# Learned estimates of DFT results for real and hypothetical materials

With ML-r2SCAN, we obtain for the (0001) face of Na2Ga7N8 (space group P-3m1) a vacuum work function of 2.59 eV.

Calculations on the (001) face of LiZrIn6 (space group P4/mmm) with ML-r2SCAN yield a vacuum work function of 3.82 eV.

Calculations on the (112) face of Y4BSe2S (space group I-4m2) with ML-r2SCAN yield a vacuum work function of 2.78 eV.

With ML-r2SCAN, we obtain for the (201) surface of Ni2Pt5Ge (space group Pbam) a vacuum work function of 5.20 eV.

With ML-r2SCAN, we obtain for the (100) face of Mn2PtAu6 (space group C2/m) a vacuum work function of 4.79 eV.

Calculations on the (130) face of CaZnIn2 (space group Cmcm) with ML-r2SCAN yield a vacuum work function of 3.70 eV.

Calculations on the (111) face of Ca3Sc5 (space group Cmcm) with ML-r2SCAN yield a vacuum work function of 2.96 eV.

Calculations on the (10-14) face of Al4SiC2 (space group P6_3/mmc) with ML-PBEsol yield a vacuum work function of 3.96 eV.